Estimates, from a fitted model

Each compound, then its ML-estimated thermal conductivity [W/(m K)]
Ag₃BiSe₄: 0.70
LiHSe: 3.58
SbBr: 1.03
SiS: 10.3
CuSiTe3: 1.42
Sr₂₁Pt₄Al₁₈: 3.89
TbMg₂Sb₂: 3.33
SrMn₁.₈₄Rh₀.₁₆Bi₂: 2.11
Ba₄HfF₁₂: 1.67
CdSm₂S₄: 2.34
CaNi₄As₂: 14.2
Cu₀.₂Bi₂Te₁.₉₅S₀.₀₅Se [R-3m, #166]: 0.67
Ho1.83Ni0.17O3 [Ia-3]: 4.81
AgFPbBiS₃: 0.460
SbF₅ [P6₃/mmc, #194]: 2.40
KTmBi: 2.22